# Estimates from a network trained on simulations for possibly hypothetical materials (not first-principles results)

We ran ML-hybrid DFT (HSE06) on CaTm4Si3O13 in P-3 (remark: 4f levels left out) and found that its estimated Eg is 6.5 eV.

When Ca₂Hf₃Rh₃Cu₂Sn₂Sb₃ in Imm2 is calculated with ML-hybrid DFT (HSE06), the estimated Eg is 0.5 eV.

When Sr₃Ta₄O₁₂ in C2/m is calculated with ML-hybrid DFT (HSE06), the estimated Eg is 0.0 eV.

We ran ML-hybrid DFT (HSE06) on AlV2InNi4O12 in R3 and found that its estimated Eg is 3.1 eV.

When CsK₄RbHgBr₈ in R3m is calculated with ML-hybrid DFT (HSE06), the estimated Eg is 3.5 eV.

When Pt₂IrO₆ in Pmn2₁ is calculated with ML-hybrid DFT (HSE06), the estimated Eg is 0.4 eV.

When TlGa₃Au₄I₁₆ in P2 is calculated with ML-hybrid DFT (HSE06), the estimated Eg is 2.5 eV.

When Cu3Ni11Sn3Sb2As11 in Cm is calculated with ML-hybrid DFT (HSE06), the estimated Eg is 0.0 eV.